{"formula": "orthorhombic PtF4(100) on top of cubic GaP(110)", "xc": "ML-r2SCAN+rVV10 with HSE06 band edges", "valence offset (film less substrate) [eV]": -1.43}